Output of a DFT surrogate

At the ML-r²SCAN+rVV10 level, Li2Cr10SnHgS16 (Cm) (remark: without LO-TO splitting) shows a top zone-centre optical mode of 387 cm-1.
According to ML-r²SCAN+U, orthorhombic Fe1 O3 Tc1 (Pnma, no. 62) (remark: without LO-TO splitting) has a top zone-centre optical mode of 692 cm-1.
According to ML-r²SCAN+rVV10, monoclinic In2 Se2 Te1 (Pc, no. 7) (remark: without LO-TO splitting) has a top zone-centre optical mode of 223 cm-1.
At the ML-DFT-r2SCAN level, monoclinic Al1 Bi2 O6 Sc1 (P21/c, no. 14) (remark: without LO-TO splitting) shows a top zone-centre optical mode of 660 cm-1.
According to ML-r²SCAN+U, rhombohedral B1 I1 Ni3 O8 (R-3m, no. 166) (remark: without LO-TO splitting) has a top zone-centre optical mode of 1058 cm-1.
According to ML-DFT-r2SCAN, rhombohedral Ca1 Hf1 N2 (R-3m, no. 166) (remark: without LO-TO splitting) has a top zone-centre optical mode of 615 cm-1.
At the ML-r²SCAN+U level, rhombohedral Ba1 Mn1 O8 Sr1 V2 (R-3, no. 148) (remark: without LO-TO splitting) shows a top zone-centre optical mode of 895 cm-1.
According to ML-r²SCANh, monoclinic O8 Ti2 Tl4 Zr1 (C2/m, no. 12) (remark: without LO-TO splitting) has a top zone-centre optical mode of 822 cm-1.
According to ML-DFT-HSE06, Sr2Al2S5 (Pbca) (remark: without LO-TO splitting) has a top zone-centre optical mode of 542 cm-1.
At the ML-r²SCAN+rVV10 level, monoclinic Cl9 Hf2 Rb1 (Cm, no. 8) (remark: without LO-TO splitting) shows a top zone-centre optical mode of 358 cm-1.
At the ML-r²SCAN+U+rVV10 level, monoclinic Br1 Cl1 Co1 F12 (P2, no. 3) (remark: without LO-TO splitting) shows a top zone-centre optical mode of 752 cm-1.
According to ML-DFT-r2SCAN, C40H24N6O8Zn2 (P-1) (remark: without LO-TO splitting) has a top zone-centre optical mode of 3307 cm-1.
According to ML-r²SCAN+rVV10, hexagonal Ba8 Br12 H2 O3 Zn1 (P63mc, no. 186) (remark: without LO-TO splitting) has a top zone-centre optical mode of 2448 cm-1.
At the ML-DFT-r2SCAN level, gamma-Na2ZrF6 (remark: without LO-TO splitting) shows a top zone-centre optical mode of 570 cm-1.
According to ML-r²SCAN+U, Ba2Cr3Rh3O13 (P-1) (remark: without LO-TO splitting) has a top zone-centre optical mode of 713 cm-1.
According to ML-DFT-r2SCAN, orthorhombic Ga5 La1 Pt2 (Immm, no. 71) (remark: without LO-TO splitting) has a top zone-centre optical mode of 243 cm-1.
According to ML-DFT-HSE06, tetragonal B1 Li1 Te2 (I-42d, no. 122) (remark: without LO-TO splitting) has a top zone-centre optical mode of 560 cm-1.
According to ML-DFT-HSE06, rhombohedral Cd6 Co1 O7 (R-3, no. 148) (remark: without LO-TO splitting) has a top zone-centre optical mode of 493 cm-1.
According to ML-DFT-r2SCAN, MgCu (Pm-3m) (remark: without LO-TO splitting) has a top zone-centre optical mode of 254 cm-1.
According to ML-DFT-r2SCAN, LaSn5 (P4/mmm) (remark: without LO-TO splitting) has a top zone-centre optical mode of 148 cm-1.
According to ML-r²SCAN+rVV10, triclinic Bi6 S6 Se2 Sr5 Te5 (P-1, no. 2) (remark: without LO-TO splitting) has a top zone-centre optical mode of 263 cm-1.
At the ML-DFT-r2SCAN level, monoclinic O8 Sr1 Te1 V2 (C2/m, no. 12) (remark: without LO-TO splitting) shows a top zone-centre optical mode of 931 cm-1.
According to ML-DFT-r2SCAN, MgTiTaSc (F-43m) (remark: without LO-TO splitting) has a top zone-centre optical mode of 271 cm-1.
At the ML-DFT-r2SCAN level, monoclinic Cr2 Ga1 K1 O8 (C2/m, no. 12) (remark: without LO-TO splitting) shows a top zone-centre optical mode of 1036 cm-1.
According to ML-DFT-r2SCAN, monoclinic Ca1 O7 Pt2 Ti1 (C2, no. 5) (remark: without LO-TO splitting) has a top zone-centre optical mode of 741 cm-1.
According to ML-DFT-r2SCAN, rhombohedral Ca1 N14 P8 (R-3m, no. 166) (remark: without LO-TO splitting) has a top zone-centre optical mode of 1342 cm-1.
According to ML-DFT-r2SCAN, CaTiN2 (P4/nmm) (remark: without LO-TO splitting) has a top zone-centre optical mode of 836 cm-1.
According to ML-DFT-r2SCAN, monoclinic Li1 Mg1 Mo1 N4 Sc1 (Pc, no. 7) (remark: without LO-TO splitting) has a top zone-centre optical mode of 867 cm-1.
According to ML-r²SCAN+rVV10, tetragonal Cd2 Cl7 Cs3 (I4/mmm, no. 139) (remark: without LO-TO splitting) has a top zone-centre optical mode of 257 cm-1.
According to ML-DFT-r2SCAN, tetragonal Na3 S4 Sb1 (I-42m, no. 121) (remark: without LO-TO splitting) has a top zone-centre optical mode of 360 cm-1.
At the ML-DFT-r2SCAN level, AlSiCN (Pna21) (remark: without LO-TO splitting) shows a top zone-centre optical mode of 905 cm-1.
At the ML-DFT-r2SCAN level, monoclinic As1 Ba1 O8 P1 Ru1 (P21/c, no. 14) (remark: without LO-TO splitting) shows a top zone-centre optical mode of 1046 cm-1.